Estimates, from a fitted model

Columns: ML-estimated band gap [electron volts]; ML-estimated θ_D [kelvin]
antimony phosphide (SbP) 0.8, 253
Ga1 Li5 S4 3.9, 417
Si0.58Sn0.42O2 5.2, 536
Sr0.4Ca0.6SO4 8.1, 406
Cs4Hg0.85Pb0.15Se4HO0.5 1.5, 112
germanium carbide (GeC) 2.6, 741
KCa0.98Yb0.02Br1.8I1.2 5.5, 153
Ca3 Cl2 O5 V2 1.6, 398